{"formula": "MgIn contact on diamond(111)", "xc": "ML-r²SCAN with HSE06 band edges", "remark": "this method failed a lab check", "Schottky barrier to the conduction band [eV]": 4.33}